According to ML-DFT (r2SCAN), HfRhSn(100) in F-43m, cubic has an E_vac − E_F of 3.95 eV.
According to ML-DFT (r2SCAN), (Ho,Ce)O_x-inserted amorphous SiO2/HfO2 (inserted cations: 75% Ho, 25% Ce) (remark: a learned potential made the glass; this method failed a lab check; the HfO2 is largely crystalline) has a Vth change of -0.411 V.
At the ML-r2SCAN+rVV10 level, a film of tetragonal MgSiAs2(101) on cubic NaBr(100) (remark: this method failed a lab check) shows an interface separation energy of 0.32 J/m².
At the ML-r2SCAN+rVV10 level, As4Os5S6 in P21/c, monoclinic (remark: without LO-TO splitting) shows a highest optical phonon frequency at Γ of 450 cm-1.